According to ML-r2SCAN+rVV10, CaLaI5 (Cmcm) has a shear modulus G of 9.6 GPa.

According to ML-r2SCAN, VNbCr4 (F-43m) has an ω_p of 4.09 eV.

According to ML-r2SCAN, Y2PdPt3Si4 (Cmmm) has an ω_p of 4.82 eV.

According to ML-r2SCAN with HSE06 band edges, Hf3Rh5 on Ge(110) (remark: this method failed a lab check) has an n-type barrier height of 0.55 eV.

According to ML-r2SCAN+rVV10, RbBiPo2 (R-3m) (temperature: 300) has a direction-averaged phonon thermal conductivity of the isotopically pure crystal at 300 K from the Boltzmann transport equation with r2SCAN of 1.03 W m-1 K-1.

According to ML-r2SCAN, a crystalline Ru3Pd/amorphous HfO2 stack (remark: a learned potential made the glass; this method failed a lab check) has a gate electrode EWF of 4.69 eV.

At the ML-r2SCAN+rVV10 with HSE06 band edges level, TiSi(110) on KLaO2(10-14) (remark: this method failed a lab check) shows an n-type barrier height of 1.50 eV.

According to ML-r2SCAN, a neutral titanium-site vacancy in TiS2 (I41/amd) (Ti-rich growth conditions) has a ΔE_f of 6.42 eV.